Estimates, from a fitted model

Yes — the room-temperature ML-estimated elastic constant c13 of MgCl is 21.4 GPa.